Machine-learning estimates, not calculations

PtAl (100) on a Pt (110) substrate by ML-predicted r2SCAN+rVV10 => interface separation energy 3.77 J m-2
TiAl(101) on C-ended W2C(110) (ζ-Fe2N structure) by ML-predicted r2SCAN+rVV10 (remark: this method has passed no lab check, and failed one on pairs that react) => work of interfacial separation per unit area 3.69 J m-2
Fm-3m PtIn2(111) on P63/mmc Al5C3N(0001) by ML-predicted r2SCAN+rVV10 (remark: this method failed a lab check: work of separation) => interface separation energy 0.68 J m-2
LaB6 (111) on a Na (110) substrate by ML-predicted r2SCAN+rVV10 => interface separation energy 0.94 J m-2
Pmmn Ag3Sn(100) on P-6m2 WC(10-10) by ML-predicted r2SCAN+rVV10 => interface separation energy 2.03 J m-2
AlN (0001)A on a SnSe (100) [Pnma] substrate by ML-predicted r2SCAN+rVV10 => interface separation energy 1.6 J m-2
tetragonal ZrO2 (101) on a Cu2ZnSiS4 (010) substrate by ML-predicted r2SCAN+rVV10 => interface separation energy 0.8 J m-2
Fm-3m NdTe(100) on I4/mmm MoSi2(001) by ML-predicted r2SCAN+rVV10 => interface separation energy 1.87 J m-2